Machine-learning estimates, not calculations

Q: What does surrogate HSE06 give for an interstitial Cu atom as a nearest neighbour of an extra Be atom between lattice sites in HfO2 (space group Pca21) (remark: shallow levels aren't counted)?
A: The +3/+1 level, VBM-referenced is 4.08 eV.

Task: estimate the ML-estimated HSE06 result for Zn at a site normally held by Al and the N_i defect side by side in α-Al2O3 (space group R-3c).
Answer: reaction energy gain for Zn_Al(-1) + N_i(0) → Zn_Al–N_i(-1) 0.18 eV